Machine-learning estimates for materials that may not exist (not simulated directly).

When K2HgCl2F2 (space group Pbam, no. 55) is calculated with ML-r2SCAN meta-GGA, the ΔEf is -2.07 eV per atom.

We ran ML-r2SCAN meta-GGA on LaCoAg4 (space group Pmma) and found that its ΔEf is -0.05 eV per atom.

We ran ML-HSE06+D3 on Ag2SiO2S (space group Cmc2_1, no. 36) and found that its ΔEf is -1.25 eV per atom.

We ran ML-r2SCAN+rVV10 on MnAt2 (space group P-3m1) and found that its ΔEf is -0.59 eV per atom.

When Mg2Si3VS8 (space group Cm, no. 8) is calculated with ML-r2SCAN meta-GGA, the ΔEf is -1.04 eV per atom.

When Li2RhGa2AlS6 (space group I-42d, no. 122) is calculated with ML-r2SCAN meta-GGA, the ΔEf is -1.07 eV per atom.

We ran ML-r2SCAN meta-GGA on NaTaN2 (space group P2/c, no. 13) and found that its ΔEf is -1.13 eV per atom.

We ran ML-r2SCAN meta-GGA on LaY2GaO6 (space group Cmc21) and found that its ΔEf is -3.41 eV per atom.

We ran ML-r2SCAN+U on RhVO3 (space group R-3, no. 148) and found that its ΔEf is -1.76 eV per atom.

We ran ML-r2SCAN meta-GGA on TaMo4Ga (space group Cmmm) and found that its ΔEf is -0.09 eV per atom.

When Bi2TeF4 (space group Cm, no. 8) is calculated with ML-r2SCAN meta-GGA, the ΔEf is -1.95 eV per atom.

We ran ML-r2SCAN meta-GGA on Ba2NiAg4Sn4Pd9 (space group P-1, no. 2) and found that its ΔEf is -0.41 eV per atom.